Calculated results with some random noise added

When the C-on-O substitution directly beside one Ti atom in place of a host Hf atom in HfO2 (space group Pca21) is calculated with approximate HSE06, the -2/-3 transition level relative to the CBM (downward) is 1.37 eV.

We ran approximate HSE06 on Si on the Ga site beside F on the O site in β-Ga2O3 and found that its binding energy at E_F = mid-gap is -0.77 eV.

We ran approximate HSE06 on a complex of a single Si interstitial and the B_Si substitutional defect at nearest-neighbour separation in diamond cubic Si (space group Fd-3m) and found that its binding energy of the +1 complex is 1.48 eV.

When Ta migration by the interstitial mechanism in SiC (space group F-43m) (3C, charge +1) is calculated with approximate HSE06 (remark: r2SCAN's barrier changed by -0.30 eV from the smaller supercell to the larger, so it may not be converged in the cell's size; In r2SCAN, at the lowest form, the triplet lies only +0.33 eV from the closed shell before it relaxes, and it has a path only in the smaller cell), the activation energy for migration (in all three dimensions) is 1.91 eV.

When a complex of the Si vacancy and substitutional P on the Si site at nearest-neighbour separation in zinc-blende SiGe (space group F-43m) (an ordered alloy) is calculated with approximate HSE06 (remark: P_Si–v_Si(-1) can rearrange into a lower defect; P_Si–v_Si can rearrange into a lower defect; P_Si(+1) can rearrange into a lower defect), the binding energy for E_F pinned at mid-gap is 0.62 eV.

When N replacing an O atom beside substitutional C on the O sublattice in HfZrO4 (space group Pc) (an ordered alloy) is calculated with approximate HSE06 (remark: the host may rearrange around C_O–N_O(+7); C_O–N_O(+7) may not be converged; the host may rearrange around C_O(+6); C_O(+6) may not be converged; the host may rearrange around N_O(+7); N_O(+7) may not be converged; a level of C_O–N_O may be missing), the binding energy (positive if they attract) (Fermi level at the host's own trapped hole's level) is -4.28 eV.

We ran approximate HSE06 on a zirconium atom occupying an aluminum site beside substitutional nitrogen on the oxygen sublattice in corundum (Al2O3) and found that its Fermi-level-dependent binding energy at the conduction band's bottom is -0.27 eV.

We ran approximate HSE06 on O substituting for N next to Sn at a Ga site in wurtzite GaN and found that its binding energy (positive if they attract) (Fermi level at the conduction band's bottom) is 0.71 eV.